Crystal & Symmetry & Functional & Daylight through a 10 nm film [%] \\
\hline
LaY$_2$PdPt$_2$Sn$_3$ & P$\bar{1}$, triclinic & ML-r2SCAN meta-GGA & 25.2 \\
lanthanum palladium ruthenium silicide LaPdRu$_4$Si$_2$ & R$\bar{3}$m, rhombohedral & ML-r2SCAN meta-GGA & 21.3 \\
Sr2AgSn4Al3 & P-4m2 & ML-r2SCAN meta-GGA & 17.3 \\
Sc-Ga-In compound Sc$_2$Ga$_2$In & C2/m, monoclinic & ML-r2SCAN meta-GGA & 25.1 \\
La$_2$Pt$_3$BrSi$_4$ & P$\bar{4}$m2, tetragonal & ML-r2SCAN meta-GGA & 34.4 \\
Mg-Zr-Zn compound MgZr$_5$Zn$_6$ & Immm, orthorhombic & ML-r2SCAN meta-GGA & 20.8 \\
In-Ga-Pd-Au compound In$_3$Ga$_9$Pd$_8$Au$_4$ & P4/mmm, tetragonal & ML-r2SCAN meta-GGA & 24.3 \\
Ca2SnGe & Amm2 & ML-r2SCAN meta-GGA & 26.1 \\
barium rhodium sulfide Ba$_4$RhS & C2/m, monoclinic & ML-r2SCAN+rVV10 & 55.2 \\
Sc-Pt-Mg compound Sc$_2$Pt$_2$Mg & Immm, orthorhombic & ML-r2SCAN meta-GGA & 36.5 \\
Y-Au-Ga compound Y$_5$AuGa$_2$ & I4/mcm, tetragonal & ML-r2SCAN meta-GGA & 40.4 \\
NdMg$_{14}$Sc$_7$Zn$_3$Ag$_7$ & P1, triclinic & ML-r2SCAN meta-GGA & 30.3 \\
Sr-Pd-Mg compound SrPdMg & P2$_1$/c, monoclinic & ML-r2SCAN meta-GGA & 45.7 \\
nickel zinc oxide Ni$_2$ZnO$_2$ & P$\bar{3}$m1, trigonal & ML-r2SCAN meta-GGA & 51.4 \\
calcium scandium aluminum germanide Ca$_2$Sc$_4$AlGe$_3$ & P$\bar{4}$m2, tetragonal & ML-r2SCAN meta-GGA & 29.3 \\
europium platinum boride EuPtB$_3$ & I4mm, tetragonal & ML-r2SCAN meta-GGA & 31.9 \\
Mg3Al10Fe9Ag2Ir6 & Pm & ML-r2SCAN meta-GGA & 24.8 \\
Ba-Pd-Pt compound Ba$_6$Pd$_2$Pt & Pnnm, orthorhombic & ML-r2SCAN meta-GGA & 55.5 \\
La3CoAl3Ge2 & P-62m & ML-r2SCAN meta-GGA & 18.0 \\
Ag-Sn compound Ag$_3$Sn$_2$ & Pmmm, orthorhombic & ML-r2SCAN meta-GGA & 22.2 \\
Pd-Au-Al compound Pd$_5$AuAl$_6$ & Cmmm, orthorhombic & ML-r2SCAN meta-GGA & 60.3 \\
Hf$_2$MnZn$_2$Ni$_3$Sn & P4/n, tetragonal & ML-r2SCAN meta-GGA & 22.7 \\
silver scandium antimonide AgScSb$_2$ & P4/nmm, tetragonal & ML-r2SCAN meta-GGA & 20.7 \\
ZnMo6Te8 & C2/m & ML-r2SCAN meta-GGA & 28.2 \\